{"compound": "F-43m ZnS(110) on P41212 SiO2(001)", "method": "ML-r²SCAN+rVV10 with HSE06 band edges", "ΔE_v (ZnS relative to SiO₂) [eV]": 2.27}
{"compound": "La₀.₅Bi₀.₅ScO₃/BaSnO₃ heterojunction, pseudomorphic on SrTiO₃(001)", "method": "an ML model of a dielectric-dependent hybrid with spin–orbit coupling", "remark": "this method failed a lab check", "ΔE_c (BaSnO₃ relative to La₀.₅Bi₀.₅ScO₃) [eV]": -1.73}